## Al9In3Ga4N16 (C2221)
ML-r2SCAN results
static dielectric constant κ: 9.3

## CrTaSe2S2 (C2/m)
ML-r2SCAN+rVV10 and HSE06 results
static dielectric constant κ: 19.5

## CsScSn2F8 (P-1)
ML-r2SCAN and HSE06 results
static dielectric constant κ: 13.6

## RbSn2TaSe4 (Ama2)
ML-r2SCAN and r2SCAN+rVV10 results
static dielectric constant κ: 14.1

## FrTa(PO4)2 (C2/m)
ML-r2SCAN results
static dielectric constant κ: 9.2

## Cd2Ge2AsP3 (C2)
ML-r2SCANh results
static dielectric constant κ: 12.9

## Y3Ga5ZrO14 (P321)
ML-PBEsol+U results
static dielectric constant κ: 26.3

## Tl2TeBr4 (I4/mmm)
ML-HSEsol results
static dielectric constant κ: 20.9

## AlSnO(BO3) (Pnma)
ML-r2SCAN results
static dielectric constant κ: 10.9

## Ba3Ga2As4 (C2/c)
ML-r2SCAN and r2SCAN+rVV10 results
static dielectric constant κ: 19.1

## Ca7Mg3Cd2O12 (C2)
ML-r2SCAN results
static dielectric constant κ: 15.3

## Ba2MgAs2 (Ibam)
ML-r2SCAN and r2SCAN+rVV10 results
static dielectric constant κ: 19.1

## BaSr2Y2Cu2PdO10 (Cm)
ML-r2SCAN+U, with HSE06's ε∞ results
static dielectric constant κ: 17.3

## Cu3InO6 (R-3m)
ML-r2SCAN results
static dielectric constant κ: 18.5

## Sc7Ga7NiSnF46 (P212121)
ML-r2SCAN+U and HSE06 results
static dielectric constant κ: 8.5

## RbAg3Se2 (C2/m)
ML-r2SCAN results
static dielectric constant κ: 15.2

## AgCd2CS4 (Pmn21)
ML-PBEsol results
static dielectric constant κ: 10.5

## Na2LiRhH4 (I4/mmm)
ML-r2SCAN results
static dielectric constant κ: 12.3

## Ba2Ga2O5 (Pbca)
ML-r2SCANh results
static dielectric constant κ: 12.6

## YScH2Cl4 (P-6m2)
ML-r2SCAN and r2SCAN+rVV10 results
static dielectric constant κ: 7.6

## K2Mn(AsO4)2·2H2O (P-1)
ML-r2SCAN+U and HSE06 results
static dielectric constant κ: 6.7

## COS (R3m)
ML-r2SCAN and r2SCAN+rVV10 results
static dielectric constant κ: 3.62

## Na8Pd4TeS7 (Aem2)
ML-r2SCAN+rVV10 results
static dielectric constant κ: 11.4

## Cs4FeO4 (P63/mmc)
ML-r2SCAN+U and HSE06 results
static dielectric constant κ: 9.9